Surrogate-model predictions

crystal & space group & system & functional & remark & result \\
\hline
sphalerite (ZnS) & - & Si–Mg defect pair (Si_{Zn}–Mg_{Zn}) & ML-HSE & shallow levels aren't counted & (+2/0) level relative to the valence band maximum 2.41 eV \\
α-quartz SiO2 & P3221 & As on Si's site next to Re on Si's site & surrogate HSE & shallow levels aren't counted & (+3/+2) level relative to the valence band maximum 0.68 eV \\
β-Ga2O3 & C2/m & Ga on O's site next to a vacancy of Ga & estimated HSE & shallow levels aren't counted & (+1/0) level relative to the valence band maximum 2.92 eV \\
rutile SnO2 & No. 136 & Ni–N defect pair (Ni_{i}–N_{O}) & ML-predicted HSE & shallow levels aren't counted & (+3/+2) level relative to the valence band maximum 0.26 eV \\
monoclinic HfO2 & P21/c & Y on Hf's site next to interstitial Hf & surrogate HSE & shallow levels aren't counted & (+1/0) level relative to the valence band maximum 4.71 eV \\
wurtzite ZnO & P63mc & Cl on O's site next to Fe on Zn's site & ML-predicted HSE & shallow levels aren't counted & (+2/+1) level relative to the valence band maximum 1.01 eV \\
h-BN & P63/mmc & I on N's site next to interstitial Na & ML-predicted HSE & shallow levels aren't counted & (+3/+1) level relative to the valence band maximum 2.1 eV \\
3C-SiC & F-43m & Al on C's site next to O on Si's site & ML-estimated HSE & shallow levels aren't counted & (+2/+1) level relative to the valence band maximum 0.3 eV \\